# Surrogate-model predictions for known or invented materials

We ran ML-r2SCAN with HSE06 band edges on an As-on-Mg antisite defect (As_Mg) in trimagnesium diarsenide (space group P3̄m1) (remark: further charges may be stable) and found that its transition level above valence band (0/-1) is 0.88 eV.
We ran ML-r2SCAN+rVV10 on the LaIn₂Te₄(011̄8) surface (space group R3̄m) and found that its work function is 4.07 eV.
We ran ML-r2SCAN+rVV10, from the Fermi surface on P9Ga4Ge3 (space group R-3m) and found that its mean plasma frequency is 2.24 eV.
We ran ML-HSE06 + spin-orbit coupling on the junction between AlₓGa₁₋ₓAs (x = 0.125) and Zn₀.₈₁₂₅Cd₀.₁₈₇₅S₀.₇₅Te₀.₂₅, (110) orientation, at the in-plane lattice constant of Ge (remark: this method failed a lab check) and found that its hole barrier from the first layer into the second is 0.72 eV.
When the Ba₁₆Pt₈O₂₃Se(120) surface (space group Amm2) (from the bulk band edges) is calculated with ML-HSE06, the ionization energy is 3.22 eV.
When amorphous Si3P52Ta45 is calculated with ML-r2SCAN+rVV10 (remark: a learned potential made the glass), the formation energy is -0.53 eV/atom.
When Al₆CuAu₂ (space group Fmmm) is calculated with ML-r2SCAN, the energy of formation is -0.24 eV/atom.
When Ba₆CuAg₅ (space group F4̄3m) is calculated with ML-r2SCAN, the plasma frequency is 3.60 eV.
When Cs₂CuP (space group Cmcm) is calculated with ML-r2SCAN, the electronic permittivity by r2SCAN is 6.22.
When the Fm3̄m LaP(100)/P6₃/mmc WSe₂(0001) heterojunction is calculated with ML-r2SCAN+rVV10 with HSE06 band edges, the valence offset (film less substrate) is 0.93 eV.
When Nb₃Au on CdSe(101̄0) is calculated with ML-r2SCAN, the interface energy is 0.57 J/m².
We ran ML-HSE06 on an Al interstitial (Alᵢ) in Sr₃Al₃As₅ (space group R3̄c) (remark: further charges may be stable) and found that its transition level above valence band (+1/0) is 1.46 eV.
We ran ML-r2SCAN+rVV10 on YGa3B (space group Pm-3m) and found that its bulk modulus is 96 GPa.
When SrAl₂P₂As₂ (space group R3̄m) is calculated with ML-r2SCAN, the estimated band gap is 0.41 eV.
When a neutral S-site vacancy (V_S) in GaPd₄S₈ (space group F4̄3m) (S-rich) is calculated with ML-r2SCAN, the defect formation energy is 1.02 eV.
When RbSr₂RuO₆ (space group C2/m) is calculated with ML-r2SCAN, the hole mass is 7.3 m_e.